{"formula": "LiCuS", "sg": "P63/mmc", "case": "S migration by the vacancy mechanism, charge: -2, path: the easiest", "xc": "ML-r²SCAN on a learned potential's paths", "migration energy barrier [eV]": 1.12}
{"formula": "KCd₂AlSe₄", "sg": "I4̄2m, #121", "case": "interstitial K diffusion, ion charge: 1, path: the easiest", "xc": "ML-r²SCAN+rVV10 on a learned potential's paths", "migration energy barrier [eV]": 0.25}